ML estimates for possibly hypothetical materials (not calculations)

formula, symmetry, functional, elastic constant (C44) [GPa]
Mn2Pd3Sb, "P-3m1, #164", ML-r2SCAN meta-GGA, 26.6
Sc10Sn3Sb3, P-62m, ML-r2SCAN meta-GGA, 46.9
C4H6AuN3O3S, P-1, ML-r2SCAN+rVV10, 8.1
In3TaZn8, "Cm, #8", ML-r2SCAN meta-GGA, 44.0